Crystal; Theory; Remark; Volumetric mass density [g/cm^3]
amorphous La2O3-doped SiO2 (13 mol% La2O3); ML-r²SCAN+rVV10; a learned potential made the glass; 3.34
amorphous Te50Nb42As8; ML-r²SCAN+rVV10; a learned potential made the glass; 6.21
amorphous Te60La40 oxide; ML-r²SCAN+rVV10; a learned potential made the glass; 5.65
amorphous W64Fe17Cu13Hf6; ML-DFT (r2SCAN); a learned potential made the glass; 15.97
amorphous Ni76Y17As7 oxide; ML-r²SCAN+rVV10; a learned potential made the glass; 5.47
amorphous Fe51Si49 oxynitride with 41% N; ML-r²SCAN+rVV10; a learned potential made the glass; 3.83
amorphous TiO2-MgO-ZrO2 (38 mol% MgO and 19 mol% ZrO2, balance TiO2); ML-r²SCAN+rVV10; a learned potential made the glass; 4.04
amorphous Nb2O5-HfO2-ZrO2 (34.9 mol% HfO2 and 6.3 mol% ZrO2, balance Nb2O5); ML-r²SCAN+rVV10; a learned potential made the glass; 5.18
amorphous Al2O3-Ta2O5-BaO (31.5 mol% Al2O3 and 26 mol% Ta2O5, balance BaO); ML-r²SCAN+rVV10; a learned potential made the glass; 5.60
amorphous SnO2-Al2O3-MgO-Ga2O3 (17.4 mol% Al2O3, 12 mol% MgO and 2.4 mol% Ga2O3, balance SnO2); ML-r²SCAN+rVV10; a learned potential made the glass; 5.53
amorphous Se46Ga28Te15Ge11; ML-r²SCAN+rVV10; a learned potential made the glass; 4.87
amorphous Nb2O5-doped HfO2 (22 mol% Nb2O5); ML-r²SCAN+rVV10; a learned potential made the glass; 7.48